Q: What does ML-r2SCAN+rVV10 give for amorphous Al58N26Fe16 at 1.885 g/cm³ (remark: a learned potential made the glass)?
A: The average bond length is 2.149 Å.

Task: estimate the ML-r2SCAN+U shifted to the HSE06 gap result for monoclinic Mn4DySiO9 in P21.
Answer: direct absorption onset at α = 10 μm⁻¹ 2.68 eV

Task: estimate the ML-r2SCAN+U result for triclinic Ga2SiO5 (010) in P-1.
Answer: E_SS − E_V (filled surface states) 0.401 eV

Task: estimate the ML-r2SCAN+U+rVV10 result for monoclinic Fe3BrCl2O3 in C2 (at 300 K).
Answer: median phonon lifetime (heat-carrying modes) 10.2 ps

Task: estimate the ML-r2SCAN+rVV10 result for rhombohedral Hf4GeSe9 in R-3m.
Answer: density ρ 6.90 g cm⁻³

Q: What does ML-r2SCAN+U give for orthorhombic Y4CaO10 in Pmm2?
A: The highest lattice vibrational frequency is 959 1/cm.

Q: What does ML-r²SCAN give for orthorhombic Sc6Mg5Hf4Ba5 in P2221?
A: The ρ × λ (best axis) is 29.8 ×10⁻¹⁶ Ω m².

Q: What does ML-r²SCAN give for hexagonal TlFe2C in P63/mmc?
A: The F_vib including zero-point energy at 50 K is 47.4 meV per atom.